- LuAl15Hf16O48 (P312): ML-HSE06 hybrid DFT predicted E_gap 1.84 eV
- Ag10Si4O13 (P-1, No. 2): ML-HSE06 hybrid DFT predicted E_gap 1.62 eV
- Rb2Li2SeO (P21/m, No. 11): ML-HSE06 hybrid DFT predicted E_gap 3.40 eV
- Sm3SbO6 (Ibca, No. 73): ML-HSE06 hybrid DFT (remark: 4f levels left out) predicted E_gap 3.22 eV
- CaGa16Sn3Bi3S9 (P4/ncc): ML-HSE06 hybrid DFT predicted E_gap 0.00 eV
- KAgLuCl6 (C2): ML-HSE06 hybrid DFT predicted E_gap 1.64 eV
- CuSO4 (C2/c): ML-GW (G0W0@r2SCAN) predicted E_gap 3.51 eV
- Cd(FeF4)Cl (C2/m, No. 12): ML-HSE06 hybrid DFT predicted E_gap 3.72 eV
- NpBr4F (I4/m, No. 87): ML-HSE06 hybrid DFT predicted E_gap 1.81 eV
- ordered CsBa0.25Sr0.75AsO3 (P3, No. 143): ML-HSE06 hybrid DFT predicted E_gap 4.58 eV
- Ce2N2Po (I4/mmm): ML-HSE06 hybrid DFT predicted E_gap 1.10 eV
- MgGaSiN3 (Cc, No. 9): ML-HSE06 hybrid DFT predicted E_gap 4.82 eV
- ordered Cs0.25Rb0.75Cl (Cmmm, No. 65): ML-HSE06 hybrid DFT predicted E_gap 6.22 eV
- K2LiRhBr6 (P4/n, No. 85): ML-G0W0 with spin-orbit coupling predicted E_gap 3.19 eV
- C14H14O5 (P-1, No. 2): ML-HSE06 hybrid DFT predicted E_gap 3.70 eV
- ordered GeSe1.5S0.5 (P2, No. 3): ML-HSE06 hybrid DFT predicted E_gap 2.22 eV
- Ba3La6InAg3S15 (P-1, No. 2): ML-DD-r2SCANH with spin-orbit coupling predicted E_gap 2.69 eV
- Pb2ThS4 (I-42d, No. 122): ML-HSE06 hybrid DFT predicted E_gap 2.50 eV
- AgBi4F13 (I-4): ML-HSE06 hybrid DFT predicted E_gap 5.82 eV
- C21H14N2O2 (P-1, No. 2): ML-HSE06 hybrid DFT predicted E_gap 2.82 eV
- Li6TiI8 (R-3m, No. 166): ML-HSE06 hybrid DFT predicted E_gap 2.72 eV
- Cs2AcS2I (F-43m, No. 216): ML-HSE06 hybrid DFT predicted E_gap 3.71 eV
- MgUO2Cl4 (C2/m, No. 12): ML-HSE06 hybrid DFT predicted E_gap 3.49 eV
- Ra8Fe8O21 (Cmm2): ML-HSE06 hybrid DFT predicted E_gap 2.15 eV